Surrogate-model predictions

1. monoclinic zirconia, substitutional Si on the O site complexed with substitutional S on the O site: ML-estimated HSE06 hybrid DFT Eb (neutral pair from neutral constituents, isolated defects minus complex) 1.21 eV
2. monoclinic hafnium oxide (P21/c), O self-interstitial complexed with substitutional La on the Hf site: ML-HSE06 hybrid DFT Eb (Fermi level at the conduction band minimum, isolated defects minus complex) 0.17 eV